Estimates, from a fitted model

compound | ML-estimated modulus of elasticity [GPa]
CuPd7 143
Ir0.3Ru0.7 488
Ti0.55V0.45C 478
Zr3Ge2 204
InFe3O (Pm-3m) 177
Ni2MoO5 144
NiSb1.99As0.01O6 (P-31m) 189
HfZrTiVNbC5 429
Ba4In2N 38.3
HfSbPd 102
Al0.8Co6.32W0.66Ge0.22 232
SrCuPt 90
Ni2.54Ru0.5Al0.88Ta0.08 233
Ti2.88Nb0.1Al0.964Si0.056 150
Cd2Rh 95
V12Fe3Co0.1Ni0.9 233
Li15.4348Sc0.9852Si4 58
La0.11Ca0.89B6 226
Fe5P9Mo2 313
Hf0.18Nb0.82B2 538
Mn3Ni 183
CoSbO (F-43m) 190
Y0.97Ba0.03CrO3 259
Al1.02Fe0.834Au0.1314Ir0.0146 216
La0.3Ho2.7NbO7 194
YbCoC4 148
RbSbO3 (R-3) 88
Ce4Mn2N 64
Pd4Sb4.59Sn7.41 87
Eu2S3 85
NaMn2S4 45.6
Co0.95Ni0.05C0.97 275